Estimates for ideal, clean interfaces

P6222 NbGe2(0001) on I-42d AgInSe2(110) was studied in ML-r2SCAN+rVV10 (remark: this method failed a lab check: work of separation), where its work of separation equals 1.26 J m⁻². a film of Hf(0001) on rutile-type IrO2(101) was studied in ML-r2SCAN+rVV10 (remark: this method has passed no lab check, and failed one on pairs that react), where its work of separation equals 6.34 J m⁻². Within ML-r2SCAN+rVV10, a film of TiO(001) (C2/m) on Mg2GeO4(111) (Fd-3m) (remark: this method failed a lab check: work of separation) is found to have a work of separation of 2.41 J m⁻². Within ML-r2SCAN+rVV10, Au(001) on HfSi(111) (FeB structure) (remark: this method has passed no lab check, and failed one on pairs that react) is found to have a work of separation of 2.95 J m⁻². Within ML-r2SCAN+rVV10, a film of Ti5Te4(100) (I4/m) on Sr3SnO(100) (Pm-3m) is found to have a work of separation of 0.71 J m⁻². a film of Ti3AlN(110) (Pm-3m) on PrMg(100) (Pm-3m) was studied in ML-r2SCAN+rVV10, where its work of separation equals 2.82 J m⁻². Within ML-r2SCAN+rVV10, a film of Bi(0001) (R-3m) on CoCr2O4(111) (Fd-3m) (remark: this method failed a lab check: work of separation) is found to have a work of separation of 0.68 J m⁻². a film of KYS2(0001) (R-3m) on Cs2Se3(110) (Cmc21) was studied in ML-r2SCAN+rVV10, where its work of separation equals 0.45 J m⁻².